Machine-learning estimates, not calculations

ML-r2SCAN+rVV10 predicts that Ir(111) on NaCl(001) (rock salt structure) (remark: this method failed a lab check: a work of adhesion's change between two substrates) has an ideal work of separation (W_sep) of 0.49 J/m^2.
ML-r2SCAN+rVV10 predicts that KErTe2(10-11) with a Nd2O2S(0001) overlayer has a separation work of 0.39 J/m^2.
ML-r2SCAN+rVV10 predicts that TiAl(101) with a Ti2O(01-11) overlayer has a separation work of 3.19 J/m^2.
ML-r2SCAN+rVV10 gives TeO3(10-11) with a HfN(100) overlayer (remark: this method failed a lab check: work of separation) a separation work of 6.27 J/m^2.
ML-r2SCAN+rVV10 gives YB2(10-11) with a Sc2C(01-11) overlayer a separation work of 2.58 J/m^2.
ML-r2SCAN+rVV10 gives TiAl(001) with an In(001) overlayer a separation work of 2.97 J/m^2.
ML-r2SCAN+rVV10 gives Fm-3m YSb(100) on I4/mmm SnF4(001) (remark: this method failed a lab check: work of separation) a separation work of 0.92 J/m^2.
ML-r2SCAN+rVV10 predicts that I41/amd Sn(100) on Fm-3m Li2O(111) (remark: this method failed a lab check: work of separation) has a separation work of 0.42 J/m^2.
ML-r2SCAN+rVV10 gives V3B4(001) with a Mg(10-11) overlayer a separation work of 3.18 J/m^2.
ML-r2SCAN+rVV10 predicts that Cd(0001) on IrO2(100) (remark: this method has passed no lab check, and failed one on pairs that react) has an ideal work of separation (W_sep) of 1.81 J/m^2.
ML-r2SCAN+rVV10 predicts that La(001) on ε-TaN-type TaN(10−11) (remark: this method has passed no lab check, and failed one on pairs that react) has an ideal work of separation (W_sep) of 2.74 J/m^2.
ML-r2SCAN+rVV10 predicts that Pm(0001) with a HoTl(100) overlayer has a separation work of 2.25 J/m^2.
ML-r2SCAN+rVV10 predicts that GaGeTe(0001) with a CaO(100) overlayer has a separation work of 0.35 J/m^2.
ML-r2SCAN+rVV10 predicts that PrOCl(001) with a NiB(111) overlayer (remark: this method failed a lab check: work of separation) has a separation work of 0.38 J/m^2.
ML-r2SCAN+rVV10 gives Nb(110) on Y2Si2O7(110) (remark: this method failed a lab check: a work of adhesion's change between two substrates) an ideal work of separation (W_sep) of 1.55 J/m^2.
ML-r2SCAN+rVV10 gives ZnWO4(010) with a PdHg(101) overlayer (remark: this method failed a lab check: work of separation) a separation work of 0.57 J/m^2.